Within ML-DFT-r2SCAN, SiO2–Ta2O5–La2O3 glass (74.2 mol% SiO2, 17.6 mol% Ta2O5, 8.2 mol% La2O3) (remark: a learned potential made the glass) is found to have a predicted electronic gap counting tail states of 4.0 eV.
Within ML-DFT-r2SCAN, CaZr3N4 (space group P6_3/mmc) is found to have a formation energy of -1.9 eV/atom.